To the reader: each result here is what a machine-learned model estimates the named functional would give, not a calculation or measurement. Some random noise has been added.

We report the ML-predicted HSE06 binding energy (cost of moving the two defects far apart, all species neutral) for interstitial B next to the Sb-on-O substitution in bixbyite In2O3 as 0.80 eV.
We consider substitutional Br on the O site immediately neighbouring a single Mn atom replacing Mg in rock-salt MgO, for which the ML-predicted HSE06 binding energy (separated minus paired, all defects neutral) is 1.6 eV.
At the ML-predicted HSE06 level, the association energy (energy released on pairing, with all species neutral) for TiO2 (P42/mnm) containing vanadium substituting for Ti and Sb on the O sublattice as nearest neighbours is 1.43 eV.
Applied to Sb on the O sublattice directly beside one Na atom in an interstitial position in CeO2 (Fm-3m) (remark: all defects neutral), ML-predicted HSE06 gives the pairwise binding energy as about 2.7 eV.
The short answer is that the ML-predicted HSE06 binding energy (separated minus paired, all defects neutral) for one Ni atom in place of a host W atom in the first coordination shell of one Sb atom in place of a host S atom in monolayer WS2 is about 1.1 eV.
The value we adopt for the ML-predicted HSE06 neutral-pair binding energy (positive when the pair is more stable than its separate neutral parts) of the nearest-neighbour pair of Mo substituting for W and a single Ti adatom in monolayer WSe2 is about 1.9 eV.
Turning to vanadium substituting for Y paired with a single C interstitial at nearest-neighbour distance in bixbyite Y2O3, the ML-predicted HSE06 complex binding energy (sum of the two neutral formation energies minus that of the neutral pair) amounts to 4.9 eV.
The pair binding strength (energy by which the neutral pair lies below its separate neutral constituents) for zinc-blende GaAs containing Zr at an interstitial site and Mn at an interstitial site as nearest neighbours, according to ML-predicted HSE06, is 1.7 eV.
For the first-neighbour pair formed by the N monovacancy and interstitial Ru in BN (F-43m), the ML-predicted HSE06 complex binding energy (sum of the two neutral formation energies minus that of the neutral pair) is about 8.23 eV.
For La substituting for Ti and substitutional Ba on the Sr site in adjacent positions in the tetragonal SrTiO3 lattice (remark: all defects neutral), the pair binding energy at the ML-predicted HSE06 level of theory is 0.55 eV.
For one Te atom in place of a host Se atom in the first coordination shell of the N-on-Se substitution in monolayer MoSe2, the neutral-pair binding energy expected from ML-predicted HSE06 is about 0.74 eV.
We report the ML-predicted HSE06 pair binding energy (neutral charge states, negative if unbound) for the 1NN complex of one Cl atom in place of a host P atom with an interstitial Al atom in InP (F-43m) as 0.5 eV.
Going by ML-predicted HSE06, the pairwise binding energy for the first-neighbour pair formed by La occupying one Ga site and Cr substituting for Ga in GaN (P63mc) (remark: all defects neutral) should be about 0.5 eV.
Modelling monolayer MoS2 with one Ni atom adsorbed on the sheet sitting right next to a single S vacancy with ML-predicted HSE06, one finds that the neutral binding energy (referenced to the two isolated neutral defects, positive if pairing is favoured) is 2.2 eV.
If you need the binding energy (separated minus paired, all defects neutral) for the Fe-on-Ga substitution immediately neighbouring the C interstitial in wurtzite GaN, ML-predicted HSE06 gives 2.8 eV.
